At the ML-r²SCAN+rVV10 with HSE06 band edges level, a Li<sub>2</sub>S(110) (Fm-3m)/La<sub>2</sub>O<sub>3</sub>(110) (Ia-3) heterostructure shows a valence band offset of Li<sub>2</sub>S with respect to La<sub>2</sub>O<sub>3</sub> of 1.12 eV.
According to ML-r²SCAN+rVV10 with HSE06 band edges, F-43m ZnS(110) on R-3m AgInO2(01-12) has a valence band offset of ZnS with respect to AgInO<sub>2</sub> of 0.14 eV.
According to ML-r²SCAN+rVV10 with HSE06 band edges, a NaInS<sub>2</sub>(10-14) (R-3m)/ZrGeTe<sub>4</sub>(010) (Cmc2<sub>1</sub>) heterostructure has a valence band offset of NaInS<sub>2</sub> with respect to ZrGeTe<sub>4</sub> of -1.35 eV.
At the ML-r²SCAN+rVV10 with HSE06 band edges level, a RbErO<sub>2</sub>(0001) (R-3m)/SrS(100) (Fm-3m) heterostructure, coincidence cell 2 (remark: 4f levels left out) shows a valence band offset of RbErO<sub>2</sub> with respect to SrS of 2.68 eV.
According to ML-r²SCAN+rVV10 with HSE06 band edges, an InGaAs<sub>2</sub>(100) (P-4m2) [zincblende (110)]/Lu<sub>2</sub>Ti<sub>2</sub>O<sub>7</sub>(110) (Fd-3m) heterostructure has a valence band offset of InGaAs<sub>2</sub> with respect to Lu<sub>2</sub>Ti<sub>2</sub>O<sub>7</sub> of 3.10 eV.
At the ML-r²SCAN+rVV10 with HSE06 band edges level, a Sc<sub>2</sub>S<sub>3</sub>(001) (Fddd)/SrTiO<sub>3</sub>(110) (Pm-3m) heterostructure shows a valence band offset of Sc<sub>2</sub>S<sub>3</sub> with respect to SrTiO<sub>3</sub> of 1.64 eV.
According to ML-r²SCAN+rVV10 with HSE06 band edges, a Ca<sub>2</sub>Ta<sub>2</sub>O<sub>7</sub>(110) (Fd-3m)/Pb<sub>2</sub>ZrTiO<sub>6</sub>(110) (I4mm) [perovskite (100)] heterostructure has a valence band offset of Ca<sub>2</sub>Ta<sub>2</sub>O<sub>7</sub> with respect to Pb<sub>2</sub>ZrTiO<sub>6</sub> of 0.14 eV.
According to ML-r²SCAN+rVV10 with HSE06 band edges, Cmcm KCuO2(110) on I-42d CuAlS2(101) has a valence band offset of KCuO<sub>2</sub> with respect to CuAlS<sub>2</sub> of -1.19 eV.